monoclinic LiH₃As₂O₇(001) surface (No. 12) by ML-DFT-r2SCAN => filled surface states above valence top 0.34 eV
tetragonal MgMnSnTeS₅ (No. 82) by ML-r2SCAN + SOC => valence spin splitting 1.6 meV